Machine-learning estimates, not calculations

1. HfZrO4 (Pc), Ti on Zr's site next to W on Hf's site, an ordered alloy: estimated HSE (remark: shallow levels aren't counted) (-/2-) thermodynamic transition level above the valence band edge 4.8 eV
2. beta-silicon nitride, defect pair of a Ta atom occupying a Si lattice site and a Si-on-N antisite: ML-estimated HSE (remark: shallow levels aren't counted) (2-/4-) thermodynamic transition level above the valence band edge 5.58 eV
3. rhombohedral perovskite LAO, defect pair of a Sr atom occupying an Al lattice site and a Cl atom occupying an O lattice site: ML-HSE (remark: shallow levels aren't counted) (+/0) thermodynamic transition level above the valence band edge 0.64 eV
4. monoclinic zirconium dioxide, defect pair of a Na atom occupying a Zr lattice site and an Al atom occupying a Zr lattice site: ML-estimated HSE (remark: shallow levels aren't counted) (2-/4-) thermodynamic transition level above the valence band edge 2.17 eV
5. α-aluminum oxide, defect pair of a Zr atom occupying an Al lattice site and a Fe atom occupying an Al lattice site: ML-predicted HSE (remark: shallow levels aren't counted) (-/2-) thermodynamic transition level above the valence band edge 7.24 eV
6. zinc-blende InP (F-43m), interstitial Cl next to interstitial Cr: surrogate HSE (remark: shallow levels aren't counted) (2+/+) thermodynamic transition level above the valence band edge 0.27 eV
7. monoclinic HfO2 (P21/c), Li on Hf's site next to interstitial Cu: surrogate HSE (remark: shallow levels aren't counted) (+/0) thermodynamic transition level above the valence band edge 0.85 eV
8. 3C-silicon carbide, defect pair of interstitial Cu and a P atom occupying a C lattice site: surrogate HSE (remark: shallow levels aren't counted) (2+/0) thermodynamic transition level above the valence band edge 1.68 eV